Neural-network predictions for real and hypothetical materials (not simulated directly)

Calculations on AlNbNi2Te2 (Pbca) with ML-r2SCAN yield an ε_∞ of 21.0.
With ML-r2SCAN, we obtain for RbErCaBr6 (P312) a r2SCAN-calculated ε_inf of 2.73.